Within ML-r2SCAN+rVV10, 1L-MoSSe (S side down) contacted by Sn(101) is found to have an unrelaxed work of separation W_sep of 0.41 J m-2.

amorphous Sb25As23Se52 was studied in ML-r2SCAN+rVV10 (remark: a learned potential made the glass), where its energy of formation from the elements equals -0.09 eV per atom.

W(CO3)3 in R-3c was studied in ML-GW (G₀W₀@r2SCAN), where its predicted energy band gap equals 4.27 eV.

Within ML-DFT (r2SCAN), crystalline Mg3Mo on amorphous Al2O3 (remark: a learned potential made the glass) is found to have an unrelaxed work of separation of 2.23 J m-2.

amorphous 78SnO2·22HfO2 was studied in ML-r2SCAN+rVV10 (remark: a learned potential made the glass), where its elastic modulus equals 133 GPa.

Te_As in Na2UAsPdS5 in C2/c was studied in ML-hybrid DFT (HSE06) (remark: further charges may be stable), where its (1+/0) thermodynamic transition level above the valence band edge equals 1.06 eV.

Within ML-DFT (r2SCAN), a dilute Ge impurity in face-centered cubic zirconium is found to have a heat of solution ΔH_sol from the pure element of -1.08 eV.

amorphous Nb0.41Ti0.28Ba0.2Zr0.11O2.005 was studied in ML-DFT (r2SCAN) (remark: a learned potential made the glass), where its DC dielectric constant equals 21.8.

amorphous Ge61Al33Se6 oxide was studied in ML-r2SCAN with HSE06's shift (remark: a learned potential made the glass; this method failed a lab check), where its predicted Tauc bandgap Eg equals 4.59 eV.

Within ML-r2SCAN with HSE06 band edges, a GdB2 contact on CdTe(110) (remark: this method failed a lab check; 4f levels left out) is found to have an n-SBH of 0.04 eV.

the In0.1875Al0.0625Ga0.75As/AlAsP (25% P) heterojunction, pseudomorphic on GaP(001) was studied in ML-HSE06 + spin-orbit coupling (remark: this method failed a lab check), where its VBO (In0.1875Al0.0625Ga0.75As − AlAs0.75P0.25) equals 0.80 eV.

Within ML-HSE06 on a learned potential's paths, lead vacancy (Vac_Pb) diffusion in Pb2Mn3O8 in C2/m (ion charge: 2, path: the easiest) is found to have a migration barrier of 1.18 eV.

Within ML-r2SCAN+rVV10, Zn3(CN2)2(OH)F in Imm2 is found to have a modulus of rigidity (G) of 13.5 GPa.

the Zr3CoRe5 (11-23) surface in R-3 was studied in ML-DFT (r2SCAN), where its E_surf equals 2.93 J m-2.

Within ML-DFT (r2SCAN), Mg2Cu8Hg in C2/m is found to have a plasma energy ħω_p of 7.50 eV.

Within ML-DFT (r2SCAN), YAl(BO3)2 in P63/m is found to have an effective hole mass of 2.93 m0.

Within ML-r2SCAN+rVV10, Y(0001) on BeAl2O4(101) (olivine structure) (remark: this method failed a lab check) is found to have an ideal work of separation (W_sep) of 2.09 J m-2.

Within ML-DFT (r2SCAN), Ag2PoF6 in Pc is found to have an ε∞ of 3.16.

Ni2IrPt2 in P4/nmm was studied in ML-DFT (r2SCAN), where its modulus of rigidity (G) equals 111 GPa.

Within ML-DFT (r2SCAN), the (110) surface of GaTh5 in P4/mmm is found to have an E_surf of 1.21 J m-2.

Within ML-DFT (r2SCAN), Sb3Al on amorphous HfO2 with 4.5 O/nm² between them (remark: a learned potential made the glass) is found to have an unrelaxed work of separation of 2.95 J m-2.

Ni3MgMnO6 in R-3c (at 300 K) was studied in ML-r2SCAN+U, where its isotopically pure κph equals 11.3 W/(m·K).

Within ML-r2SCAN+rVV10, La2HfTe5 in Pnma is found to have an effective hole mass of 0.44 m0.

Within ML-DFT (r2SCAN), FrBe2F5 in C2 (at 300 K) is found to have an isotopically pure κph of 1.18 W/(m·K).

A neutral K vacancy in K3Ca2BiO6 in C2/m (K-rich) was studied in ML-r2SCAN+U, where its defect formation enthalpy ΔHf equals 4.23 eV.

Within ML-PBEsol+U, La8ScRh3O16 in P-3m1 is found to have an ε∞ of 7.14.

Within ML-r2SCAN+rVV10, Mg8LaPt6 in R-3 is found to have a predicted energy band gap of 0.00 eV.

the Cu2ZnSn (010) surface in Pmn21 was studied in ML-RPBE, where its H adsorption energy (RPBE) equals -0.02 eV.

Within ML-r2SCAN+rVV10, amorphous Ge0.06Sb0.06Se0.88 (remark: a learned potential made the glass) is found to have a mass density of 4.36 g/cm^3.

Within ML-r2SCAN+rVV10 with HSE06 band edges, BaTiO3(210) [P4mm] with a LaCuO2(01-12) [R-3m] overlayer is found to have a VBO (LaCuO2 − BaTiO3) of 0.75 eV.

amorphous Sn43In36Ga21 oxide was studied in ML-r2SCAN+rVV10 (remark: a learned potential made the glass), where its mass density equals 6.49 g/cm^3.

the LuFe4Zn2 (130) surface in Pnnm was studied in ML-DFT (r2SCAN), where its workfunction equals 3.98 eV.